Learned estimates of DFT results for materials that may not exist.

Task: estimate the ML-DFT-HSE06 result for V<sub>P</sub> in AlGaP<sub>2</sub> (R3m) (remark: further charges may be stable).
Answer: (0/+) charge transition level above the VBM 1.32 eV

Q: What does ML-r²SCAN+rVV10 with HSE06 band edges give for Sr<sub>Ag</sub> in AgMg<sub>2</sub>AlSe<sub>4</sub> (I-42m) (remark: further charges may be stable)?
A: The (0/+) charge transition level above the VBM is 2.88 eV.

Q: What does ML-r²SCAN with HSE06 band edges give for As<sub>O</sub> in TlAg<sub>7</sub>Ga<sub>8</sub>O<sub>16</sub> (C2/m) (remark: further charges may be stable)?
A: The (0/+) charge transition level above the VBM is 0.66 eV.

Q: What does ML-DFT-HSE06 give for W<sub>Cs</sub> in CsCuPSe<sub>3</sub> (P312) (remark: further charges may be stable)?
A: The (0/+) charge transition level above the VBM is 0.95 eV.

Task: estimate the ML-DFT-HSE06 result for Ta<sub>Th</sub> in Th<sub>2</sub>SeS<sub>3</sub> (C2/m) (remark: further charges may be stable).
Answer: (0/+) charge transition level above the VBM 1.53 eV

Q: What does ML-DD-RSH-CAM give for Li<sub>i</sub> in LiTmS<sub>2</sub> (P-3m1) (remark: further charges may be stable; 4f levels left out)?
A: The (0/+) charge transition level above the VBM is 3.39 eV.

Q: What does ML-DFT-HSE06 give for Tm<sub>Sr</sub> in SrAu<sub>2</sub>S<sub>2</sub> (I4<sub>1</sub>/amd) (remark: further charges may be stable; 4f levels left out)?
A: The (0/+) charge transition level above the VBM is 2.26 eV.

Task: estimate the ML-DFT-HSE06 result for O on Se's site in BiIrSe (P213) (remark: further charges may be stable).
Answer: (0/+) charge transition level above the VBM 0.02 eV

Q: What does ML-r²SCAN with HSE06 band edges give for Zr<sub>La</sub> in La<sub>4</sub>Si<sub>2</sub>O<sub>7</sub>Se<sub>3</sub> (I4<sub>1</sub>/amd) (remark: further charges may be stable)?
A: The (0/+) charge transition level above the VBM is 2.17 eV.

Q: What does ML-r²SCAN with HSE06 band edges give for C on N's site in Ca5Ag2N4 (P4/ncc) (remark: further charges may be stable)?
A: The (0/+) charge transition level above the VBM is 0.68 eV.

Task: estimate the ML-r²SCAN with HSE06 band edges result for P<sub>In</sub> in InAlP<sub>2</sub> (R3m) (remark: further charges may be stable).
Answer: (0/+) charge transition level above the VBM 1.21 eV

Task: estimate the ML-r²SCAN with HSE06 band edges result for O<sub>i</sub> in strontium metaantimonate (P-31m) (remark: further charges may be stable).
Answer: (0/+) charge transition level above the VBM 1.66 eV

Q: What does ML-r²SCAN with HSE06 band edges give for Ge<sub>Hf</sub> in Hf<sub>3</sub>GeO<sub>8</sub> (P-43m) (remark: further charges may be stable)?
A: The (0/+) charge transition level above the VBM is 0.85 eV.

Q: What does ML-DFT-HSE06 give for Sn<sub>Mg</sub> in Li<sub>2</sub>MgSnSe<sub>4</sub> (I-4) (remark: further charges may be stable)?
A: The (0/+) charge transition level above the VBM is 1.58 eV.

Q: What does ML-DD-RSH-CAM give for Sb<sub>Ca</sub> in Ca<sub>5</sub>P<sub>4</sub> (Cmce) (remark: further charges may be stable)?
A: The (0/+) charge transition level above the VBM is 1.03 eV.

Task: estimate the ML-DD-RSH-CAM result for O vacancy in BaGaAlO4 (P4/nbm) (remark: further charges may be stable).
Answer: (0/+) charge transition level above the VBM 4.30 eV

Q: What does ML-r²SCAN with HSE06 band edges give for Ti on H's site in K2MgHF3 (Immm) (remark: further charges may be stable)?
A: The (0/+) charge transition level above the VBM is 3.56 eV.

Q: What does ML-r²SCAN+rVV10 with HSE06 band edges give for Ga<sub>Cd</sub> in Cd<sub>4</sub>Te<sub>3</sub>S (Pmn2<sub>1</sub>) (remark: further charges may be stable)?
A: The (0/+) charge transition level above the VBM is 1.57 eV.

Q: What does ML-r²SCAN+rVV10 with HSE06 band edges give for Se<sub>Bi</sub> in LaBi<sub>14</sub>RhSe<sub>24</sub> (Pnma) (remark: further charges may be stable)?
A: The (0/+) charge transition level above the VBM is 0.63 eV.

Q: What does ML-r²SCAN with HSE06 band edges give for Ba<sub>N</sub> in luzonite-type Ga<sub>3</sub>InN<sub>4</sub> (remark: further charges may be stable)?
A: The (0/+) charge transition level above the VBM is 1.77 eV.

Q: What does ML-DFT-HSE06 give for Al<sub>Zn</sub> in zinc silicon phosphide (I-42d) (remark: further charges may be stable)?
A: The (0/+) charge transition level above the VBM is 1.95 eV.

Q: What does ML-r²SCAN with HSE06 band edges give for Ag<sub>Ba</sub> in Ba<sub>3</sub>AgTa<sub>2</sub>O<sub>9</sub> (C2/m) (remark: further charges may be stable)?
A: The (0/+) charge transition level above the VBM is 0.42 eV.

Task: estimate the ML-DFT-HSE06 result for Mo<sub>As</sub> in Ba<sub>2</sub>SrAs<sub>4</sub> (Fdd2) (remark: further charges may be stable).
Answer: (0/+) charge transition level above the VBM 0.69 eV

Q: What does ML-DD-RSH-CAM give for F on Se's site in CdSe (F-43m) (remark: further charges may be stable)?
A: The (0/+) charge transition level above the VBM is 2.02 eV.

Task: estimate the ML-DD-RSH-CAM result for interstitial Cu in HgCd2Se3 (Cc) (remark: further charges may be stable).
Answer: (0/+) charge transition level above the VBM 1.34 eV

Q: What does ML-r²SCAN with HSE06 band edges give for Cl<sub>O</sub> in thorium pyrophosphate (P-1) (remark: further charges may be stable)?
A: The (0/+) charge transition level above the VBM is 4.31 eV.

Q: What does ML-DFT-HSE06 give for Y<sub>Sr</sub> in strontium orthophosphate (R-3m) (remark: further charges may be stable)?
A: The (0/+) charge transition level above the VBM is 6.46 eV.

Q: What does ML-DFT-HSE06 give for V<sub>O</sub> in K<sub>2</sub>Cu<sub>3</sub>Ge<sub>5</sub>O<sub>14</sub> (P2<sub>1</sub>) (remark: further charges may be stable)?
A: The (0/+) charge transition level above the VBM is 1.67 eV.

Q: What does ML-DFT-HSE06 give for Pr<sub>Zn</sub> in Zn<sub>4</sub>TeSe<sub>3</sub> (R3m) (remark: further charges may be stable; 4f levels left out)?
A: The (0/+) charge transition level above the VBM is 1.47 eV.

Task: estimate the ML-r²SCAN with HSE06 band edges result for La<sub>Zn</sub> in zinc metavanadate (C2/m) (remark: further charges may be stable).
Answer: (0/+) charge transition level above the VBM 2.83 eV

Task: estimate the ML-r²SCAN+rVV10 with HSE06 band edges result for Mg<sub>Na</sub> in K<sub>8</sub>Na<sub>4</sub>AlGaSb<sub>6</sub> (P-1) (remark: further charges may be stable).
Answer: (0/+) charge transition level above the VBM 1.28 eV

Q: What does ML-r²SCAN with HSE06 band edges give for C<sub>O</sub> in Ag<sub>2</sub>MgGeO<sub>4</sub> (I-4) (remark: further charges may be stable)?
A: The (0/+) charge transition level above the VBM is 1.08 eV.